Rough figures, taken from calculations and perturbed at random.

When Sn for Ge in plane 5 (site 8, with 1 Ge and 3 Si as neighbours) at a contact of amorphous Ti0.50(Si,Ge)0.50 on Si0.5Ge0.5, wide sample 2 is treated with approximate r2SCAN (Ansatz, on VASP's structure), the segregation energy relative to the bulk is 0.12 eV.
If approximate HSE06 (Ansatz, unrelaxed) is used for the P impurity occupying Si site 4 in atomic plane 2 of an amorphous Ni₀.₅₀(Si,Ge)0.50 contact to Si₀.₅Ge₀.₅ (sample 4, neighbouring atoms: 1 Ni, 2 Ge and 2 Si), the resulting segregation energy relative to the bulk is -1.02 eV.
In the approximate r2SCAN (Ansatz, on VASP's structure) description of Se for Si in plane 1 (site 1, with 4 Si as neighbours) at a contact of amorphous Ni0.50Si0.50 on Si, sample 3, the segregation energy relative to the bulk is about -1.59 eV.
The predicted segregation energy relative to the bulk for P for Si in the film (site 2, with 5 Ti and 2 Si as neighbours) at a contact of amorphous Ti0.50Si0.50 on Si, sample 23, using approximate r2SCAN (VASP, relaxed), is -1.45 eV.
Checked the approximate HSE06+SOC segregation energy relative to the bulk for substitutional In on Si site 1 of plane 2, with 4 Si nearest neighbors, in sample 17 of an amorphous Ti₀.₅₀Si₀.₅₀ contact to Si and got about -0.88 eV.
Going by approximate HSE06+SOC, the segregation energy relative to the bulk for B for Si in plane 4 (site 1, with 4 Si as neighbours) at a contact of amorphous Ti0.50Si0.50 on Si, sample 6 should be about -0.96 eV.
